Estimates, from a fitted model

# ML-estimated band gap [electron volts]; ML-estimated shear modulus [gigapascals]
CeTbI4 is 1.73 10.2
Zr2GePbSe6 is 1.09 18.7
Cs0.25K0.75AlSe2 is 3.45 9.0
Pb0.02Sr1.98CuO3 is 1.47 62
La3Be2In9GeS22 is 2.36 24.0
Sb1.985Pt0.015S3 is 1.69 16.2
B2PdO3F2 (P31m, no. 157) is 2.56 49.4
Ti0.8Ge0.2O2 is 3.12 84
NdNa3As2 is 1.02 26.7
TmTaCl5O16 is 5.12 12.3
K2CeV1.9As0.1O8 is 2.11 22.3
K2Zn0.25Hg0.75S2 is 2.86 10.4
KBaTe0.1P0.9S4 is 3.44 11.8
Fe4Ge3S6O6 is 1.84 25.5
Fe1.92Cr0.08WO6 is 1.91 86
PbSbO3 is 2.54 37.7